CuHO5SrV [Pc] by ML-r2SCAN+U → hole mass 6.5 m_e
BaTi3Co2Ge4 [R-3m] by ML-r2SCAN meta-GGA → phonon-limited resistivity at 300 K 81 μΩ cm
PoRa [P63/mmc], Ra vacancy (V_Ra), at the allowed chemical potentials that minimize its formation energy by ML-r2SCAN with HSE06 band edges (remark: further charges may be stable) → formation energy with Fermi level in mid gap 1.17 eV
amorphous SiO2/HfO2 with a mixed-oxide dipole layer (75% Ga, 25% Nb) by ML-r2SCAN meta-GGA (remark: a learned potential made the glass; this method failed a lab check; the HfO2 is largely crystalline) → threshold shift 0.091 V
Al0.4375Ga0.5625N/In0.25Ga0.75N interface on ZnO(0001) by ML-HSE06 with spin–orbit coupling (remark: this method failed a lab check) → electron barrier from the first layer into the second -1.09 eV
Cmc21 Ca3Ti2O7(110) on R-3m RbLaS2(10-14) by ML-r2SCAN+rVV10 with HSE06 band edges → valence offset (film less substrate) -1.50 eV
CdMg3O4 [Cm] by ML-HSE06 hybrid DFT → electronic permittivity 3.12
O4SnZr [I41/amd], Sn antisite on the Zr site (Sn_Zr) by ML-r2SCAN with HSE06 band edges (remark: further charges may be stable) → transition level above valence band (0/-1) 4.07 eV
As2Fr3LaO8(100) surface [P21], from the bulk band edges by ML-HSE06 hybrid DFT → ionization energy 6.02 eV
Zn0.375Cd0.625Se/Al0.3125Ga0.6875As0.9375Sb0.0625 interface on InP(110) by ML-HSE06 with spin–orbit coupling (remark: this method failed a lab check) → hole barrier from the first layer into the second -0.90 eV
amorphous Si81Hf19 oxynitride with 69% N by ML-r2SCAN meta-GGA (remark: a learned potential made the glass) → static dielectric constant 9.8
LaGa0.75In0.25O3/Ba0.5Sr0.5TiO3 interface on SrTiO3(001) by an ML model of a dielectric-dependent hybrid with spin–orbit coupling (remark: this method failed a lab check) → hole barrier from the first layer into the second -0.34 eV
B10Ni5Rh14(115) surface [Fmmm] by ML-r2SCAN meta-GGA → work function 4.95 eV
Li5O5Ta [C2/m], C dopant on an O site (C_O) by ML-HSE06 hybrid DFT (remark: further charges may be stable) → transition level above valence band (0/-1) 2.77 eV
As12Ba16Hf3P4Zr(11-1) surface [P1] by ML-r2SCAN meta-GGA → surface energy 0.55 J/m²
CoZn13/AlGaSb2(001) by ML-r2SCAN with HSE06 band edges (remark: this method failed a lab check) → electron barrier 0.51 eV
Al9Li2(10-2) surface [P21/c] by ML-r2SCAN meta-GGA → work function 3.91 eV
Cu2S3Zr(100) surface [C2/m] by ML-r2SCAN meta-GGA → ionization energy 5.23 eV
Ga8Mg2Pt9 [Cm] by ML-r2SCAN meta-GGA → plasma energy in r2SCAN 4.16 eV
cobalt monoboride (CoB) [P42/nmc], (112) face by ML-RPBE → adsorption energy of OH by RPBE -0.41 eV
In6O12Te(0001) surface [R-3], from the bulk band edges by ML-HSE06 hybrid DFT → ionization energy 8.12 eV
Al5LiN4O2 [Pmc21] by ML-r2SCANh → predicted band gap 5.42 eV
CrFe2O3Rb3 [P2/m], at T = 300 K by ML-r2SCAN+rVV10 → isotopically pure lattice thermal conductivity 1.61 W/(m K)
PdSc6Si2 [P-62m] by ML-r2SCAN meta-GGA → plasma frequency 2.29 eV